Surrogate-model predictions

Crystal  Theory  W_sep [J/m2]
titanium disilicide (111) (Fddd) grown on silver (100) (Fm-3m)  surrogate r²SCAN+rVV10  1.84
P42/mnm MoO2(100) on Fd-3m MgCu2(111)  surrogate r²SCAN+rVV10  2.08
Fm-3m Al(110) on Fm-3m LaSe(100)  surrogate r²SCAN+rVV10  1.07
P4/nmm PaAs2(001) on Fm-3m TiN(100)  surrogate r²SCAN+rVV10  0.91